BiAgTeSe (space group P63mc, No. 186); ML-r2SCAN+rVV10; hole eff. mass: 0.9 m_0
AgCd2CoSe4 (space group Cm); ML-r2SCAN+rVV10; hole eff. mass: 0.9 m_0
BeZr2O5 (space group Cmcm); ML-r²SCAN; hole eff. mass: 1.9 m_0
C22H18NiEr2N2O18 (space group P-1, No. 2); ML-r2SCAN+rVV10; hole eff. mass: 17 m_0
PuY3Na3S8 (space group P21, No. 4); ML-r²SCAN; hole eff. mass: 2.3 m_0
Rb4Nb2Tl8As4O21 (space group P21); ML-r2SCAN+rVV10; hole eff. mass: 3.1 m_0
Al2BiLaS6 (space group Pmn21, No. 31); ML-r²SCAN; hole eff. mass: 1.8 m_0
AgNa2CsBr4 (space group Cmcm, No. 63); ML-r2SCAN+rVV10; hole eff. mass: 2.5 m_0